Machine-learning estimates, not calculations

Compound & Symmetry & System & Method & Remark & Result \\
\hline
HfO2 & Pca21 & Cu on Hf's site next to W on Hf's site & ML-predicted HSE06 & shallow levels aren't counted & thermodynamic -1/-2 level above the valence band 3.67 eV \\
zircon, ZrSiO4 & - & Mn on Si's site next to interstitial H & surrogate HSE06 & shallow levels aren't counted & position of the +2/+1 level above the VBM 1.39 eV \\
zinc-blende ZnS & - & nearest-neighbor pair of interstitial Fe and a P_Zn substitution & ML-predicted HSE06 & shallow levels aren't counted & transition level for 0/-1 relative to the VBM 2.68 eV \\
3C-SiC & - & interstitial Li paired with B on the C sublattice at nearest-neighbour distance & ML-predicted HSE06 & shallow levels aren't counted & thermodynamic charge transition level (+1/0) from the valence band 0.21 eV \\
2H-WS2 & P63/mmc & Al on W's site next to Cu on W's site & ML-predicted HSE06 & shallow levels aren't counted & ε(-2/-3) − E_V 0.88 eV \\
tetragonal SrTiO3 & - & Ta substituting for Sr beside Si replacing an O atom & ML-estimated HSE06 & shallow levels aren't counted & energy of the +8/+7 transition above the valence band top 0.98 eV \\
wurtzite AlN & P63mc & Be on Al's site next to interstitial vanadium (V, which isn't a vacancy) & ML-estimated hybrid DFT (HSE06) & shallow levels aren't counted & (+/0) thermodynamic transition level above the valence band edge 3.38 eV \\
α-quartz SiO2 & - & Hf_Si-Be_i complex & ML-predicted HSE06 & shallow levels aren't counted & +2/0 level relative to the VBM 4.78 eV \\